# ML estimates

1. monoclinic Gd2OF4 (space group P2_1/c, monoclinic): ML-r2SCAN+U shear modulus 47.1 GPa
2. tetragonal ScNbSi2O8 (space group I-4m2, tetragonal): ML-r2SCAN shear modulus 113 GPa
3. NbIr3 on top of ZnTe(110): ML-r2SCAN with HSE06 band edges (remark: this method failed a lab check) electron barrier 1.07 eV
4. monoclinic Tb5Mn7Ge10Rh11 (space group P2_1/m, monoclinic), (001) surface plane: ML-r2SCAN surface energy 1.57 J/m²
5. BeAl3Si3C2N5 (space group Pmn21), (120) surface: ML-r2SCAN ionization potential 5.04 eV
6. rhombohedral Y3CoAg6Sb7 (space group R3, rhombohedral): ML-r2SCAN+rVV10 estimated band gap 0.00 eV
7. NaAlO2 (space group I-4m2): ML-HSE06 electronic permittivity 2.43
8. Bi2Te3 (space group R-3m), Bi migration by the interstitial mechanism, charge: 3, path: the easiest: ML-r2SCAN+rVV10 on a learned potential's paths migration barrier 1.07 eV
9. monoclinic BiAsO5 (space group Cc, monoclinic), (11-1) surface plane: ML-r2SCAN+rVV10 ionization potential 7.65 eV
10. SrHfO3/SrTi0.5Zr0.5O3 heterojunction, pseudomorphic on Sr0.5Ca0.5HfO3(001): an ML model of a dielectric-dependent hybrid + SOC (remark: this method failed a lab check) electron barrier from the first layer into the second -1.54 eV
11. amorphous Si65Pd32Sc3 oxynitride with 9% N: ML-HSE06 (remark: a learned potential made the glass) estimated gap with tail states 3.69 eV
12. orthorhombic Mn3In2Sn (space group Immm, orthorhombic): ML-r2SCAN formation energy -0.01 eV per atom